* intermetallic InSn(100) slab (P4/mmm): ML-BEEF-vdW, on RPBE's structures E$_{ads}$(H) from BEEF-vdW 0.55 eV
* Nb3Cl7 (Cmce): ML-HSE predicted bandgap 1.44 eV